At the ML-r2SCAN+rVV10 with HSE06 band edges level, the H interstitial (H(i)) in indium monosulfide (R-3m, no. 166) (remark: further charges may be stable) shows a transition level above valence band (+1/0) of 1.3 eV. According to ML-r2SCAN with HSE06 band edges, a F-on-Te substitution (FTe) in Ag2TiTe3 (C2/m, no. 12) (remark: further charges may be stable) has a transition level above valence band (+1/0) of 0.4 eV. At the ML-DD-RSH-CAM level, an In-on-Sn substitution (InSn) in Ca5Sn2As6 (Pbam, no. 55) (remark: further charges may be stable) shows a transition level above valence band (+1/0) of 0.0 eV. At the ML-HSE level, interstitial N (N(i)) in ordered Ga0.25In0.75N (Pmn21, no. 31) (remark: further charges may be stable) shows a transition level above valence band (+1/0) of 1.2 eV. At the ML-HSE level, a Mo-on-As substitution (MoAs) in ordered GaSb0.125As0.875 (F-43m, no. 216) (remark: further charges may be stable) shows a transition level above valence band (+1/0) of 0.2 eV. According to ML-r2SCAN+rVV10 with HSE06 band edges, a N-on-Se substitution (NSe) in GeAsSe (Pnna, no. 52) (remark: further charges may be stable) has a transition level above valence band (+1/0) of 0.5 eV. At the ML-r2SCAN with HSE06 band edges level, a F monovacancy (VF) in Rb8Sb4Br3Cl9F8 (P-1, no. 2) (remark: further charges may be stable) shows a transition level above valence band (+1/0) of 2.2 eV. At the ML-r2SCAN with HSE06 band edges level, a Co-on-Mg substitution (CoMg) in Li2MgSi (P-43m, no. 215) (remark: further charges may be stable) shows a transition level above valence band (+1/0) of 0.0 eV.